Estimates for ideal, clean interfaces

* MnBi(10-10) (P6₃/mmc)/KBiS₂(10-14) (R-3m) interface: estimated r²SCAN+rVV10 (remark: this method failed a lab check: work of separation) work of separation 0.41 J/m²